Task: estimate the ML-DFT (r2SCAN) result for BaAgAs (space group P63/mmc, no. 194).
Answer: average linear thermal expansion coefficient at 300 K 15.0 ppm/°C

Q: What does ML-r2SCAN+rVV10, quasi-harmonic to first order give for AlGa2Sb3 (space group P2/c, no. 13)?
A: The r2SCAN-calculated average linear thermal expansivity at T = 300 K is 6.0 ppm/°C.

Q: What does ML-r2SCAN, quasi-harmonic to first order give for PoB4O8 (space group C2/c)?
A: The r2SCAN-calculated average linear thermal expansivity at T = 300 K is 6.3 ppm/°C.

Task: estimate the ML-r2SCAN, quasi-harmonic to first order result for CaAlGe3 (space group R3m, no. 160).
Answer: r2SCAN-calculated average linear thermal expansivity at T = 300 K 11.7 ppm/°C

Q: What does ML-DFT (r2SCAN) give for BaMg2RhGa (space group P4/mmm, no. 123)?
A: The average linear thermal expansion coefficient at 300 K is 11.6 ppm/°C.

Q: What does ML-r2SCAN, quasi-harmonic to first order give for WSb2O6 (space group C2/m, no. 12)?
A: The r2SCAN-calculated average linear thermal expansivity at T = 300 K is 11.3 ppm/°C.

Q: What does ML-DFT (r2SCAN) give for ScLu3O6 (space group Ia-3)?
A: The average linear thermal expansion coefficient at 300 K is 6.6 ppm/°C.

Task: estimate the ML-DFT (r2SCAN) result for Ti13Ge3 (space group Pm-3m).
Answer: average linear thermal expansion coefficient at 300 K 9.4 ppm/°C

Task: estimate the ML-r2SCAN, quasi-harmonic to first order result for Al8Si15Se9 (space group Pmc21, no. 26).
Answer: r2SCAN-calculated average linear thermal expansivity at T = 300 K 5.3 ppm/°C

Q: What does ML-r2SCAN, quasi-harmonic to first order give for Ca2AlCd2Ag15Bi3 (space group P4mm)?
A: The r2SCAN-calculated average linear thermal expansivity at T = 300 K is 20.6 ppm/°C.

Q: What does ML-DFT (r2SCAN) give for Rh5B3 (space group I4/mcm, no. 140)?
A: The average linear thermal expansion coefficient at 300 K is 8.4 ppm/°C.

Q: What does ML-r2SCAN, quasi-harmonic to first order give for Sr2Bi2Te5 (space group P1)?
A: The r2SCAN-calculated average linear thermal expansivity at T = 300 K is 15.8 ppm/°C.